Machine-learned estimates follow: all values approximate what the named method would give, and none is a calculation or measurement. Some random noise has been added.

Using ML-estimated HSE06, we find that the defect binding energy (pair and separate parts all uncharged, positive means bound) for the Nb_i defect adjacent to the H_i defect in SiGe, ordered as zinc blende (the real alloy is random) is 1.6 eV.
The ML-estimated r2SCAN prediction for the interface segregation energy (lowest-energy interface site minus semiconductor bulk site) of one Al atom in an interstitial position at the Si(111) face beneath a layer of NbO (remark: an idealized interface) is -2.55 eV.
For a system consisting of substitutional Te on the O site in the first coordination shell of the Sc_i defect in α-quartz SiO2 (remark: all defects neutral), the ML-estimated HSE06 defect-pair binding energy is about -0.1 eV.
For the cumulative binding energy of a vacancy whose nearest neighbours include three Ga and one Al in Ge (remark: all defects neutral), ML-estimated HSE06 yields 2.2 eV.
Our ML-estimated r2SCAN estimate of the bulk-to-interface transfer energy (dopant energy at the best interface site minus that in the semiconductor) for Al on a host lattice site at the boundary between Si(001) and a film of Cr3Si (remark: an idealized interface) is about -1.30 eV.
Entry for a pair of adjacent defects in GaP comprising one Ti atom in an interstitial position and Ti substituting for Ga: ML-estimated HSE06 defect binding energy (pair and separate parts all uncharged, positive means bound) = 1.35 eV.
Checked the ML-estimated HSE06 pairwise binding energy for a single Cu atom replacing Si paired with H at a site normally held by Ge at nearest-neighbour distance in SiGe (remark: all defects neutral) and got 1.3 eV.
